Approximate values from a learned model for materials that may not exist (not calculations).

Task: estimate the ML-r2SCAN result for RuOS in P213.
Answer: (k_t²)_max 0.12 %

Task: estimate the ML-r2SCAN+rVV10 and r2SCAN result for AlZn2P2Se6S in C2.
Answer: (k_t²)_max 0.17 %

Task: estimate the ML-r2SCAN+rVV10 and r2SCAN result for Sr3MgSnP16 in R3.
Answer: (k_t²)_max 2.27 %

Q: What does ML-r2SCAN+rVV10 and r2SCAN give for BeZn2P6 in Pna21?
A: The (k_t²)_max is 0.06 %.